Machine-learning estimates, not calculations

Within estimated DFT-HSE06, a Mo-on-Hf substitution adjacent to a B-on-Hf substitution (Mo(Hf)–B(Hf)) in monoclinic HfO2 [P2_1/c, No. 14] (remark: shallow levels aren't counted) is found to have a (0/-1) charge transition level below the CBM of 2.09 eV.